Within ML-DFT (r2SCAN), a-ZrO$_{2}$-ZnO-SnO$_{2}$ (molar ratio 53:30:17) (remark: a learned potential made the glass) is found to have a zero-frequency dielectric constant of 19.5.
amorphous Ga79Zr12Al9 oxide was studied in ML-DFT (r2SCAN) (remark: a learned potential made the glass), where its zero-frequency dielectric constant equals 12.3.
a-Al$_{0.4}$Ga$_{0.38}$Si$_{0.22}$O$_{0.18}$N$_{0.95}$ was studied in ML-DFT (r2SCAN) (remark: a learned potential made the glass), where its zero-frequency dielectric constant equals 10.7.
a-S$_{48}$Si$_{29}$Se$_{23}$ was studied in ML-DFT (r2SCAN) (remark: a learned potential made the glass), where its zero-frequency dielectric constant equals 4.87.
amorphous Ti70Mg18Pb12 oxide was studied in ML-DFT (r2SCAN) (remark: a learned potential made the glass), where its zero-frequency dielectric constant equals 27.3.
Within ML-DFT (r2SCAN), a-S$_{91}$Nb$_{9}$ (remark: a learned potential made the glass) is found to have a zero-frequency dielectric constant of 6.22.
Within ML-DFT (r2SCAN), amorphous Ta40Sc36Hf19Si5 oxide (remark: a learned potential made the glass) is found to have a zero-frequency dielectric constant of 18.5.
a-SiO$_{2}$-La$_{2}$O$_{3}$-TiO$_{2}$-Ta$_{2}$O$_{5}$ (molar ratio 46.2:20.6:28.7:4.4) was studied in ML-DFT (r2SCAN) (remark: a learned potential made the glass), where its zero-frequency dielectric constant equals 15.4.
a-Al$_{0.43}$Hf$_{0.29}$Zr$_{0.28}$O$_{0.55}$N$_{0.82}$ was studied in ML-DFT (r2SCAN) (remark: a learned potential made the glass), where its zero-frequency dielectric constant equals 19.9.
a-Hf$_{0.67}$Ca$_{0.33}$O$_{0.48}$N$_{0.79}$ was studied in ML-DFT (r2SCAN) (remark: a learned potential made the glass), where its zero-frequency dielectric constant equals 20.3.
Within ML-DFT (r2SCAN), amorphous Zn66Sn22In12 oxide (remark: a learned potential made the glass) is found to have a zero-frequency dielectric constant of 14.3.
Within ML-DFT (r2SCAN), amorphous Al48Si33Hf19 oxynitride with 46% N (remark: a learned potential made the glass) is found to have a zero-frequency dielectric constant of 11.0.
Within ML-DFT (r2SCAN), a-Si$_{0.6}$Te$_{0.23}$Ca$_{0.17}$O$_{1.49}$N$_{0.22}$ (remark: a learned potential made the glass) is found to have a zero-frequency dielectric constant of 8.4.
amorphous Ti39La35Ba17Zr9 oxide was studied in ML-DFT (r2SCAN) (remark: a learned potential made the glass), where its zero-frequency dielectric constant equals 21.0.
a-HfO$_{2}$-Al$_{2}$O$_{3}$-La$_{2}$O$_{3}$-ZrO$_{2}$ (molar ratio 67.1:15.2:6.7:11) was studied in ML-DFT (r2SCAN) (remark: a learned potential made the glass), where its zero-frequency dielectric constant equals 18.0.
a-Si$_{0.74}$W$_{0.22}$Al$_{0.04}$O$_{0.9}$N$_{0.87}$ was studied in ML-DFT (r2SCAN) (remark: a learned potential made the glass), where its zero-frequency dielectric constant equals 8.3.
a-SiO$_{2}$-SrO (molar ratio 74:26) was studied in ML-DFT (r2SCAN) (remark: a learned potential made the glass), where its zero-frequency dielectric constant equals 6.50.
Within ML-DFT (r2SCAN), amorphous Ga49Sb36Zn15 oxide (remark: a learned potential made the glass) is found to have a zero-frequency dielectric constant of 13.1.
Within ML-DFT (r2SCAN), a-Si$_{0.68}$La$_{0.32}$O$_{1.65}$N$_{0.12}$ (remark: a learned potential made the glass) is found to have a zero-frequency dielectric constant of 10.4.
Within ML-DFT (r2SCAN), amorphous Bi70Zr21Al9 oxide (remark: a learned potential made the glass) is found to have a zero-frequency dielectric constant of 24.3.
Within ML-DFT (r2SCAN), a-Ta$_{2}$O$_{5}$-In$_{2}$O$_{3}$-SiO$_{2}$ (molar ratio 55.9:24.3:19.8) (remark: a learned potential made the glass) is found to have a zero-frequency dielectric constant of 15.5.
Within ML-DFT (r2SCAN), amorphous SiO$_{2}$/Bi$_{2}$O$_{3}$-doped HfO$_{2}$ (15.5 mol% SiO$_{2}$ and 3.1 mol% Bi$_{2}$O$_{3}$) (remark: a learned potential made the glass) is found to have a zero-frequency dielectric constant of 16.6.
Within ML-DFT (r2SCAN), amorphous La$_{2}$O$_{3}$/Nb$_{2}$O$_{5}$-doped ZrO$_{2}$ (2.1 mol% La$_{2}$O$_{3}$ and 1 mol% Nb$_{2}$O$_{5}$) (remark: a learned potential made the glass) is found to have a zero-frequency dielectric constant of 24.4.
Within ML-DFT (r2SCAN), a-Te$_{40}$Se$_{37}$S$_{12}$Ge$_{11}$ (remark: a learned potential made the glass) is found to have a zero-frequency dielectric constant of 17.6.